# Predictions of a model fitted to DFT for real and hypothetical materials

ML-r2SCANh, of the electrons alone, at long wavelengths gives Hf2(CK2)F6 (space group P42/mcm) a refr. index of 1.67.
ML-HSE06, on the structure from r2SCAN, of the electrons alone, at long wavelengths gives Cd2MnSnO6 (space group R3) a refr. index of 2.28.
ML-r2SCAN, of the electrons alone, at long wavelengths predicts that GaAlSb2 (space group Pna21) has a refr. index of 3.47.
ML-r2SCAN and r2SCAN+rVV10 predicts that LiHoS2 (space group R-3m) has a refr. index of 2.31.
ML-r2SCAN+U and HSE06 gives Sr2AsWO6 (space group P21) a refr. index of 2.06.
ML-HSE06 gives Tb3RuO6 (space group R-3) a refr. index of 2.10.
ML-r2SCAN predicts that K3NaMn2O4 (space group I41/amd) has a refr. index of 1.82.
ML-r2SCAN, of the electrons alone, at long wavelengths gives Na11TiAs5 (space group Cm) a refr. index of 2.62.